Estimates, from a fitted model

Columns: ML-estimated elastic stiffness constant C44 [GPa]; ML-estimated volume per atom [Å³]; ML-estimated heat of formation [eV/atom]
Ca2.99Mg0.01Ga1.96Al0.04Ge3O12 = 74 11.50 -2.60
intermetallic CoZn = 106 12.38 -0.11
LiCuF3 = 36.2 10.24 -2.37
InAsS4 = 19.4 24.7 -0.35
TiN2 (titanium nitride) = 191 8.62 -1.07
CaTiCl6 (calcium titanium chloride) = 9.1 27.2 -2.10
Ag0.85Te0.15 (silver telluride) = 22.9 19.51 -0.05
cubic intermetallic Nb2.55Zr0.45Pb (space group Pm-3n) = 54 19.25 -0.16